ML estimates for materials that may not exist (not simulated directly).

Formula, Space group, Case, Theory, Remark, Result
La2Sb2O7, Imma, Sb on La's site, ML-DFT-HSE06, further charges may be stable, transition level above valence band (+1/0) 0.46 eV
HfO₂ (hafnium oxide), #12, vanadium dopant on a Hf site, ML-r2SCAN with HSE06 band edges, further charges may be stable, transition level above valence band (0/-1) 3.18 eV
RhGe₇Te₁₆, #5, (111̄) facet, ML-DFT-r2SCAN, -, work function 4.94 eV
P63/mmc Ta4AlC3(0001) on Pnma CuSbS2(001), -, -, ML-r2SCAN+rVV10 with HSE06 band edges, this method failed a lab check, electron barrier 0.68 eV
GeZr₇As₈, #166, (0001) facet, ML-DFT-r2SCAN, -, adsorption energy of OH by r2SCAN -0.31 eV
Ca₂HfZrO₆ (calcium hafnium zirconium oxide), #225, -, "ML-r2SCAN, quasi-harmonic to first order", -, mean linear thermal expansion at 300 K by r2SCAN 8.0 10⁻⁶/K
amorphous P₀.₆₄In₀.₂₆Mg₀.₁O₂.₀₉, -, -, ML-r2SCAN+rVV10, a learned potential made the glass, Young's modulus 61 GPa
P63/mmc WSe2(0001) on R-3m LiRhO2(0001), -, -, ML-r2SCAN+rVV10, this method failed a lab check, work of separation 0.49 J/m²
BaMg2AuAg, I4mm, -, ML-DFT-r2SCAN, -, bulk modulus 45.0 GPa
"Ba₀.₅Sr₀.₅ZrO₃/Ca₀.₅Pb₀.₅Hf₀.₇₅Ti₀.₂₅O₃ heterojunction, strained to NaTa₀.₅Sb₀.₅O₃ (001)", -, -, an ML model of a dielectric-dependent hybrid + SOC, this method failed a lab check, electron barrier from the first layer into the second -0.52 eV
AuGeTe₂, #3, -, ML-DFT-HSE06, -, estimated band gap 0.10 eV
PbHf0.75Sn0.25O3/YLuO3 on PbHf0.75Sn0.25O3(001), -, -, an ML model of a dielectric-dependent hybrid + SOC, this method failed a lab check, electron barrier from the first layer into the second 2.59 eV
KCeTe₄ (potassium cerium telluride), #125, -, ML-r2SCAN+rVV10, -, electron effective mass 1.50 m_e
Sr impurity in Rh at T = 800 K, -, -, ML-DFT-r2SCAN, -, free energy of segregation to grain boundaries -1.81 eV
CsHoCdSe₃ (cesium holmium cadmium selenide), #63, -, ML-r2SCAN+rVV10, -, electron effective mass 0.50 m_e
1L WSSe (S side down) on a NiTe₂ electrode, -, -, ML-r2SCAN+rVV10, -, unrelaxed work of separation 0.29 J/m²